Estimates for ideal, clean interfaces

{"compound": "P42/mnm TaO2(100) on P213 RuGe(100)", "method": "ML-estimated r2SCAN+rVV10", "remark": "this method failed a lab check: work of separation", "ideal work of separation (W_sep) [J m-2]": 1.83}
{"compound": "TiGa3(101) on an AlSb(110) substrate", "method": "ML-estimated r2SCAN+rVV10", "remark": "this method failed a lab check: work of separation", "ideal work of separation (W_sep) [J m-2]": 1.53}
{"compound": "V3B2(201) on a CsAu(110) substrate", "method": "ML-estimated r2SCAN+rVV10", "remark": "this method failed a lab check: work of separation", "ideal work of separation (W_sep) [J m-2]": 1.36}
{"compound": "ThOS(001) on a Na2O(111) substrate", "method": "ML-estimated r2SCAN+rVV10", "ideal work of separation (W_sep) [J m-2]": 0.31}
{"compound": "SiTe2(0001) on a BiO2(111) substrate", "method": "ML-estimated r2SCAN+rVV10", "remark": "this method failed a lab check: work of separation", "ideal work of separation (W_sep) [J m-2]": 1.2}
{"compound": "Im-3m Li(111) on P6/mmm YCu5(0001)", "method": "ML-estimated r2SCAN+rVV10", "ideal work of separation (W_sep) [J m-2]": 2.3}
{"compound": "ScB12(110) on a Ta6S(10-1) substrate", "method": "ML-estimated r2SCAN+rVV10", "ideal work of separation (W_sep) [J m-2]": 4.97}
{"compound": "hexagonal Co(10-10) on a Sb2Te2Se(0001) substrate", "method": "ML-estimated r2SCAN+rVV10", "remark": "this method failed a lab check: work of separation", "ideal work of separation (W_sep) [J m-2]": 1.32}
{"compound": "TiS3(001) on a BiInO3(010) substrate", "method": "ML-estimated r2SCAN+rVV10", "ideal work of separation (W_sep) [J m-2]": 0.38}
{"compound": "R-3m KHoS2(10-11) on R-3m NiCl2(0001)", "method": "ML-estimated r2SCAN+rVV10", "ideal work of separation (W_sep) [J m-2]": 0.22}
{"compound": "Au(100) on a NbGe2(0001) substrate", "method": "ML-estimated r2SCAN+rVV10", "ideal work of separation (W_sep) [J m-2]": 2.56}
{"compound": "YMg(110) on a bcc W(111) substrate", "method": "ML-estimated r2SCAN+rVV10", "ideal work of separation (W_sep) [J m-2]": 3.21}
{"compound": "YbIn(100) on a TiO2(112) (I41/amd) substrate", "method": "ML-estimated r2SCAN+rVV10", "remark": "this method failed a lab check: work of separation", "ideal work of separation (W_sep) [J m-2]": 2.09}
{"compound": "I-43m Li3NbO4(110) on Pm-3m CsBr(110)", "method": "ML-estimated r2SCAN+rVV10", "ideal work of separation (W_sep) [J m-2]": 0.46}
{"compound": "HfTe2(0001) on a TaP(001) substrate", "method": "ML-estimated r2SCAN+rVV10", "ideal work of separation (W_sep) [J m-2]": 1.92}
{"compound": "I4/m Zr5Te4(100) on I-42d CaGeN2(110)", "method": "ML-estimated r2SCAN+rVV10", "remark": "this method failed a lab check: work of separation", "ideal work of separation (W_sep) [J m-2]": 0.73}